| formula | symmetry | system | theory | result |
|---|---|---|---|---|
| C7Co2 | Pbam | carbon vacancy (V(C)) diffusion, path: the easiest | ML-r2SCAN on a learned potential's paths | activation energy for migration 1.16 eV |
| cubic spinel Li2O8Ti3Zn | - | - | ML-r2SCAN meta-GGA | static dielectric constant κ 21.9 |